These calculated values have been blurred a little, so none is exact

approximate HSE06 run on monoclinic HfO2, complex of a Sc_Hf substitution and a F_i interstitial (remark: the host may rearrange around Sc_Hf–F_i(-1); Sc_Hf–F_i can rearrange into a lower defect) finished: -1/-2 thermodynamic level (from VBM) = 1.6 eV